ML estimates for real and hypothetical materials (not calculations).

ML-r²SCAN+rVV10 predicts that the (150) surface plane of C22H18O8Zn (space group No. 47) has a γ_surf of 0.2 J/m2.